Machine-learned estimates follow: all values approximate what the named method would give, and none is a calculation or measurement. Some random noise has been added.

Entry for the Sn(100)/tungsten carbide-type TaN(10-10) interface with B at a coverage of 0.25 ML (remark: this method has passed no lab check, and failed one on pairs that react): surrogate r2SCAN+rVV10 interfacial work of separation (both surfaces relaxed, impurity retained by the one that binds it more strongly) = about 1.5 J/m2.
Next is Zr at an interstitial site at the interface of Si(001) with an overlayer of CuAl (remark: an idealized interface), where surrogate r2SCAN puts the dopant segregation energy at -2.5 eV.
The neutral-pair binding energy that surrogate HSE06 assigns to Li at an interstitial site and the Bi-on-Zn substitution side by side in zinc-blende ZnS is 0.6 eV.
The pair dissociation energy (energy needed to split the neutral pair into isolated neutral defects) for the Be-on-Si substitution immediately neighbouring an interstitial Ag atom in Si2N2O, according to surrogate HSE06, is 5.7 eV.
This section concerns a pair of adjacent defects in crystalline InGaZnO4, with Ga and Zn ordered in rows comprising Y occupying one Ga site and the Sb-on-O substitution, whose pair binding energy (energy of the isolated neutral defects minus that of the neutral pair) in surrogate HSE06 is -0.4 eV.
Applied to the nearest-neighbour configuration of the V_Te defect and W at a site normally held by Cd in CdTe (F-43m) (remark: all defects neutral), surrogate HSE06 gives the pairwise binding energy as -0.2 eV.
Question: For Se at a site normally held by S and one F atom adsorbed on the sheet in adjacent positions in the monolayer MoS2 lattice, what is the pair binding strength (energy by which the neutral pair lies below its separate neutral constituents) in surrogate HSE06? Answer: 1.0 eV.
